Estimates, from a fitted model

For each compound: ML-estimated fundamental band gap [eV]; ML-estimated incompressibility [GPa]; ML-estimated Debye temperature Θ_D [kelvins]
AgGa2O3Br = 3.07, 64, 240
K2ZrF2(SeO3)2 = 4.77, 31.4, 290
AgCuHgSnSe4 = 0.61, 54, 180
NdCrSe3 = 0.72, 85, 270
Sn0.65Ge0.35Se = 0.93, 37.0, 190
Rb2PbBr4.1Cl1.9 = 2.24, 12.9, 120
Cs2LiHoCl6 (Fm-3m) = 7.47, 22.7, 190
K4Na3Gd3Te6Se2 = 2.11, 23.4, 170
CuGaSi2S2Se4 = 2.46, 39.7, 250
Al2Se2O7 = 5.40, 48.0, 430
orthorhombic La6BBr0.6N2.4O6 (#63) = 3.03, 107, 330
Gd3RhSe3O12 = 2.84, 74, 320
YAgS2 = 2.59, 61, 240
Ba2SiHgO5 = 3.50, 81, 270
Li0.25K0.75AsSe2 = 1.78, 17.3, 170
InP0.57As0.43 = 0.92, 63, 270
Cu2ZnSn0.54Ge0.46S4 = 1.73, 76, 320
Rb4Ag3S3I13 = 1.85, 12.7, 110
In0.92Ge0.08N = 1.26, 137, 400
Ga0.97Sn0.03CuS2 = 2.39, 90, 350
Mn0.3Zn0.7Te = 2.14, 42.9, 200
Rb10Zn4Ge4S17 = 3.30, 22.9, 200
Sc0.95Cr0.05Cl3O9 = 5.50, 19.6, 270
Na2MnO2 = 2.74, 66, 450
Cu0.43Tl1.29Zn1.16Sn0.99Se4 = 1.30, 29.6, 180
Pb0.9Zn0.1Se = 0.42, 49.8, 170
tetragonal Yb0.4Lu0.6AgS2 (#141) = 2.10, 69, 220
neodymium dioxide (NdO2) = 4.39, 156, 410
CsRbTiAg2S4 = 2.39, 25.3, 200
Ir0.96Ga0.04S1.97 = 0.92, 140, 320
rhombohedral RbAlTe2 (#166) = 2.56, 15.8, 140
NaTaZnSe4 = 1.98, 21.0, 160